Estimates, from a fitted model

Columns: ML-estimated highest phonon frequency [cm⁻¹]; ML-estimated Debye temperature [K]; ML-estimated Youngs modulus [GPa]; ML-estimated modulus of rigidity [GPa]; ML-estimated thermal conductivity [W/mK]
Pr2Pt2O7 | 650 412 207 80 4.98
Ag0.99C2LiMn0.01 | 2000 277 49.1 19.3 6.2
Mg4Zn9Se13 | 300 264 63 23.4 4.22
Cs2LiBiCl6 (Fm-3m, no. 225) | 290 171 26.7 10.7 0.396
Ir6Cl10O7 | 760 204 60 22.2 5.1
AgO3 | 920 249 46.5 18.2 5.4
Gd2K4Na2S11V2 | 450 235 37.4 14.8 0.95
Mn2Tl2Te5 | 190 135 31.7 12.7 0.69
NbBi4PO11 | 1000 291 93 37.1 0.99
SrPr2MgO5 | 640 432 175 72 2.03
DySbPt | 160 254 139 54 3.16
Er0.4Yb0.6CrO3 | 700 504 246 98 3.67
AgH (Fm-3m) | 980 231 53 19.1 4.10
KB(CP)4 | 1900 229 19.5 7.9 4.52
K4HgCl6 | 250 165 19.1 7.4 0.68
AgTe2Cl | 200 139 25.7 9.6 0.53
Ba3P2S8 (barium orthothiophosphate) (R-3c, no. 167) | 590 238 45.8 18.1 1.26
TiFeBi0.84Sm0.16PbO6 | 710 329 119 47.0 1.61
Nb2Se5 | 310 216 63 25.0 2.15
Li1.17Mn3Ni1.83O8 | 690 536 159 63 4.41
Nb3N5 | 810 614 363 140 12.0
SrCrS3 | 390 330 84 34.2 1.13
Mg0.18In0.82 | 160 144 26.3 9.6 63
La0.58Ca0.42MnO3 (Pnma, no. 62) | 650 502 190 79 7.4